Estimates for ideal, clean interfaces

## NdPO4(001) grown on Sc2O2S(0001)
ML-estimated r2SCAN+rVV10 results
interface separation energy: 0.97 J m⁻²

## Li(110) on top of Zr-ended SrZrO3(010)
ML-estimated r2SCAN+rVV10 results
remark: this method failed a lab check: a work of adhesion's change between two substrates
work of interfacial separation per unit area: 1.07 J m⁻²

## R32 Ni3S2(10-11) on Fm-3m Ag(111)
ML-estimated r2SCAN+rVV10 results
interface separation energy: 1.4 J m⁻²

## Ta2N(10-10) grown on Na3Sb(10-10)
ML-estimated r2SCAN+rVV10 results
remark: this method failed a lab check: work of separation
interface separation energy: 1.24 J m⁻²

## Fd-3m LaRu2(100) on Pm-3m NdZn(100)
ML-estimated r2SCAN+rVV10 results
interface separation energy: 3.24 J m⁻²

## Pm-3m ScPd3(100) on R-3 Pd20Te7(01-12)
ML-estimated r2SCAN+rVV10 results
interface separation energy: 3.25 J m⁻²

## I41/amd Sn(101) on P63/mmc Ti2GaN(0001)
ML-estimated r2SCAN+rVV10 results
interface separation energy: 3.31 J m⁻²

## P63/mmc Cr2AlC(0001) on R-3m RbTmO2(10-14)
ML-estimated r2SCAN+rVV10 results
remark: this method failed a lab check: work of separation
interface separation energy: 1.44 J m⁻²

## Nb3Al2C(110) grown on Ni(100)
ML-estimated r2SCAN+rVV10 results
interface separation energy: 4.35 J m⁻²

## Cmcm YGe3(010) on P63/mmc GaSe(0001)
ML-estimated r2SCAN+rVV10 results
remark: this method failed a lab check: work of separation
interface separation energy: 1.01 J m⁻²

## PtSi(100) grown on DyCl3(001)
ML-estimated r2SCAN+rVV10 results
remark: this method failed a lab check: work of separation
interface separation energy: 0.52 J m⁻²

## Pbcn W2C(101) on Cmcm DyCl3(010)
ML-estimated r2SCAN+rVV10 results
remark: this method failed a lab check: work of separation
interface separation energy: 1.08 J m⁻²

## Cu15Si4(110) grown on Ca3PN(110)
ML-estimated r2SCAN+rVV10 results
remark: this method failed a lab check: work of separation
interface separation energy: 2.01 J m⁻²

## V3Sb(100) grown on NbGe2(10-10)
ML-estimated r2SCAN+rVV10 results
interface separation energy: 3.64 J m⁻²

## Cu3Al(001) grown on NdSe(100)
ML-estimated r2SCAN+rVV10 results
interface separation energy: 1.74 J m⁻²

## VN(100) grown on PdHg(101)
ML-estimated r2SCAN+rVV10 results
interface separation energy: 1.49 J m⁻²

## Pt3Sn(111) on top of IrO2(100)
ML-estimated r2SCAN+rVV10 results
remark: this method has passed no lab check, and failed one on pairs that react
work of interfacial separation per unit area: 2.35 J m⁻²

## Immm V3B4(001) on Fmmm Cs2P3(111)
ML-estimated r2SCAN+rVV10 results
remark: this method failed a lab check: work of separation
interface separation energy: 1.12 J m⁻²

## Im-3m W(110) on P63/mmc Li3P(10-10)
ML-estimated r2SCAN+rVV10 results
remark: this method failed a lab check: work of separation
interface separation energy: 1.75 J m⁻²

## YbIn(111) grown on La4Ti3O12(0001)
ML-estimated r2SCAN+rVV10 results
remark: this method failed a lab check: work of separation
interface separation energy: 1.81 J m⁻²

## Sr3V2O8(01-12) grown on hexagonal Si3N4(10-10)
ML-estimated r2SCAN+rVV10 results
interface separation energy: 2 J m⁻²

## C2/c SnNb2O6(100) on Pca21 HfO2(210)
ML-estimated r2SCAN+rVV10 results
interface separation energy: 0.79 J m⁻²

## Bi(0001) on top of RuO2(101)
ML-estimated r2SCAN+rVV10 results
remark: this method has passed no lab check, and failed one on pairs that react
work of interfacial separation per unit area: 0.78 J m⁻²

## Si(100) grown on Bi2GeTe4(0001)
ML-estimated r2SCAN+rVV10 results
interface separation energy: 0.74 J m⁻²